Machine-learning estimates, not calculations

ML-predicted r2SCAN+rVV10 run on cubic V₃Sb(100)/TiSi₂(010) [Cmcm] interface finished: W_sep = 4.21 J m-2
ML-predicted r2SCAN+rVV10 run on tetragonal InGaP₂(100) [zincblende (110)]/cubic Rb₂SnCl₆(110) interface finished: W_sep = 0.24 J m-2
ML-predicted r2SCAN+rVV10 run on cubic LaMg₂(111)/orthorhombic YSi(001) interface finished: W_sep = 1.73 J m-2
ML-predicted r2SCAN+rVV10 run on cubic SrHg(110)/orthorhombic HfSi₂(021) interface finished: W_sep = 1.73 J m-2
ML-predicted r2SCAN+rVV10 run on P-3m1 PtS2(0001) on F-43m BeSe(111)A finished: W_sep = 0.63 J m-2
ML-predicted r2SCAN+rVV10 run on I4/mcm Ni2B(110) on P-3m1 SrMg2N2(0001) (remark: this method failed a lab check: work of separation) finished: W_sep = 2.23 J m-2
ML-predicted r2SCAN+rVV10 run on I41/a SrMoO4(001) on Pnma Bi2S3(100) finished: W_sep = 0.33 J m-2
ML-predicted r2SCAN+rVV10 run on D03 Fe₃Al(111)/hexagonal Pm(0001) interface finished: W_sep = 3.07 J m-2
ML-predicted r2SCAN+rVV10 run on tetragonal TiAlN₂(001) [rock salt (100)]/tetragonal Ba₂Nb₅O₉(001) interface finished: W_sep = 3.18 J m-2
ML-predicted r2SCAN+rVV10 run on bcc Cs(110)/orthorhombic YSi(010) interface finished: W_sep = 0.38 J m-2
ML-predicted r2SCAN+rVV10 run on Fm-3m Co2MnSi(110) on I4/mcm Zr2Si(001) finished: W_sep = 3.84 J m-2
ML-predicted r2SCAN+rVV10 run on cubic ZrC(100)/trigonal MgBr₂(0001) interface (remark: this method failed a lab check: work of separation) finished: W_sep = 0.36 J m-2